Surrogate-model predictions

crystal & functional & remark & interfacial work of separation [J m-2] \\
\hline
orthorhombic CaAg (001)/cubic Rh (111) interface & ML-estimated r2SCAN+rVV10 & - & 2.8 \\
orthorhombic Ba$_2$ZnSb$_2$ (110)/orthorhombic SrH$_2$ (100) interface & ML-estimated r2SCAN+rVV10 & - & 0.43 \\
Ia-3 Dy2O3(110) on Cmcm NaAlF4(010) & ML-estimated r2SCAN+rVV10 & - & 1.42 \\
hexagonal Dy (0001)/cubic V$_3$Si (111) interface & ML-estimated r2SCAN+rVV10 & - & 3.3 \\
orthorhombic Gd$_3$NbO$_7$ (010)/cubic SrTe (100) interface & ML-estimated r2SCAN+rVV10 & - & 0.53 \\
orthorhombic NiSi (001)/hexagonal NbGe$_2$ (10$\bar{1}$1) interface & ML-estimated r2SCAN+rVV10 & - & 2.98 \\
trigonal TiSe$_2$ (0001)/tetragonal Ti$_2$N (110) interface & ML-estimated r2SCAN+rVV10 & - & 2.84 \\
cubic HfN (100)/tetragonal LaOF (001) interface & ML-estimated r2SCAN+rVV10 & this method failed a lab check: work of separation & 1.54 \\
P63/mmc MoS2(0001) on C2/m Ga2O3(100) & ML-estimated r2SCAN+rVV10 & - & 0.36 \\
hexagonal WN (0001)/cubic TiIr$_3$ (111) interface & ML-estimated r2SCAN+rVV10 & - & 7.57 \\
tetragonal Bi$_2$MgO$_6$ (110)/cubic BAs (110) interface & ML-estimated r2SCAN+rVV10 & - & 3.01 \\
tetragonal RuO$_2$ (100)/cubic Ti$_3$InN (100) interface & ML-estimated r2SCAN+rVV10 & - & 5.22 \\
cubic NdTe (100)/cubic LaRh$_2$ (111) interface & ML-estimated r2SCAN+rVV10 & - & 1.87 \\
Pm-3m YbHg(110) on Fm-3m HoAs(100) & ML-estimated r2SCAN+rVV10 & - & 1.47 \\
Pna21 CdP2(100) on I-42m Cu2CdSnTe4(101) & ML-estimated r2SCAN+rVV10 & - & 0.76 \\
cubic ZnTe (110)/tetragonal CdZnTe$_2$ (001) [zincblende (100)] interface & ML-estimated r2SCAN+rVV10 & - & 0.24 \\
tetragonal Ta$_2$B (101)/cubic ScRh$_3$ (100) interface & ML-estimated r2SCAN+rVV10 & - & 5.56 \\
cubic ScAl$_3$ (110)/cubic CsCl (110) interface & ML-estimated r2SCAN+rVV10 & this method failed a lab check: work of separation & 0.89 \\
monoclinic Pd$_7$Se$_2$ (001)/cubic La$_2$Sn$_2$O$_7$ (100) interface & ML-estimated r2SCAN+rVV10 & this method failed a lab check: work of separation & 1.75 \\
Fm-3m Ag(110) on R-3m RbHoSe2(11-20) & ML-estimated r2SCAN+rVV10 & this method failed a lab check: work of separation & 0.9 \\
cubic MgCu$_2$ (110)/orthorhombic Ni$_2$Si (100) interface & ML-estimated r2SCAN+rVV10 & - & 3.64 \\
hexagonal TaB$_2$ (0001)/cubic Fe$_3$Si (111) interface & ML-estimated r2SCAN+rVV10 & - & 4.55 \\
RuAl(110) on YB6(111) (calcium hexaboride structure) & ML-estimated r2SCAN+rVV10 & this method has passed no lab check, and failed one on pairs that react & 2.89 \\
tetragonal MoO$_2$ (100)/orthorhombic PdS$_2$ (001) interface & ML-estimated r2SCAN+rVV10 & this method failed a lab check: work of separation & 0.29 \\
tetragonal Ba$_2$Nb$_5$O$_9$ (001)/rhombohedral AlF$_3$ (11$\bar{2}$0) interface & ML-estimated r2SCAN+rVV10 & this method failed a lab check: work of separation & 1.13 \\
P6422 TaSi2(10-11) on R-3c IrF3(01-12) & ML-estimated r2SCAN+rVV10 & this method failed a lab check: work of separation & 2.33 \\
monoclinic MoO$_2$ (100)/orthorhombic PtGe (001) interface & ML-estimated r2SCAN+rVV10 & - & 1.14 \\
orthorhombic Y$_3$Ge$_5$ (001)/rhombohedral SmSI (0001) interface & ML-estimated r2SCAN+rVV10 & this method failed a lab check: work of separation & 0.3 \\
O-ended PtCoO$_2$ (0001) (delafossite type) with a W (110) overlayer & ML-estimated r2SCAN+rVV10 & this method has passed no lab check, and failed one on pairs that react & 4.21 \\
film of rhombohedral PdCoO$_2$(01$\bar{1}$5) on cubic potassium hexachloroplatinate (100) & ML-estimated r2SCAN+rVV10 & this method failed a lab check: work of separation & 0.81 \\
orthorhombic MoO$_3$ (100)/tetragonal BaZrN$_2$ (001) interface & ML-estimated r2SCAN+rVV10 & - & 1.17 \\
cubic YNi$_2$ (100)/rhombohedral CaCN$_2$ (01$\bar{1}$2) interface & ML-estimated r2SCAN+rVV10 & this method failed a lab check: work of separation & 0.99 \\